Machine-learning estimates, not calculations

According to ML-estimated r2SCAN+rVV10, Im-3m W(100) on F-43m ZnTe(100) (remark: this method failed a lab check: work of separation) has a separation work of 2.2 J/m2.